According to ML-r2SCAN+rVV10, a (011̄3) slab of Sc₇Al₈Cu₅Au₄ [P3m1] has an E_surf of 1.79 J/m². At the ML-r²SCAN level, the (10-1) surface of Mg2ScHf3N6 [C2/m] shows an E_surf of 1.44 J/m². At the ML-r²SCAN level, the (001) surface of Y3Si2 [P4/mbm] shows an E_surf of 1.33 J/m². According to ML-r²SCAN, a (100) slab of CaGe [Pm3̄m] has an E_surf of 0.72 J/m². At the ML-r²SCAN level, a (112) slab of KNaTlGaF₆ [P4₂/mmc] shows an E_surf of 0.44 J/m². According to ML-r2SCAN+rVV10, the (130) surface of Sc5AuO4 [I4/m] has an E_surf of 1.41 J/m². At the ML-r²SCAN level, a (311) slab of Ba₂AlTaO₆ [Fm3̄m] shows an E_surf of 1.27 J/m². According to ML-PBEsol, a (213̄0) slab of Pt₂Si [P6̄2m] has an E_surf of 1.67 J/m². According to ML-LDA, the (001) surface of Zr2Nb2NiSb3Ir6 [Pmma] has an E_surf of 0.74 J/m². At the ML-r²SCAN level, a (112) slab of MnPt₂Zn₆ [Imm2] shows an E_surf of 1.24 J/m². According to ML-r²SCAN, a (100) slab of Na₂SiH₆ [Fm3̄m] has an E_surf of 0.21 J/m². According to ML-r²SCAN, a (010) slab of VPtB₃ [Cmcm] has an E_surf of 1.42 J/m².